Surrogate-model predictions

Rh(111) on ZrC(001) by ML-r2SCAN+rVV10 (remark: this method has passed no lab check, and failed one on pairs that react) → work of separation 3.66 J/m²
Nb3S4(11-20) [P6_3/m]/Cu3Al(100) [Pmmn] stack by ML-r2SCAN+rVV10 → work of separation 1.19 J/m²
YSi2(10-11) [P6/mmm]/Rh(100) [Fm-3m] stack by ML-r2SCAN+rVV10 → work of separation 4.59 J/m²
WSi2(001) [I4/mmm]/La2SiO5(010) [P2_1/c] stack by ML-r2SCAN+rVV10 (remark: this method failed a lab check: work of separation) → work of separation 1.27 J/m²